Rough figures, taken from calculations and perturbed at random

Compound  Space group  Case  Functional  Remark  Transition level above valence band (-2/-4) [eV]
HfZrO4  Pc  C on O's site next to C on O's site, an ordered alloy  approximate hybrid DFT (HSE06)  a level of C_O–C_O may be missing  5.09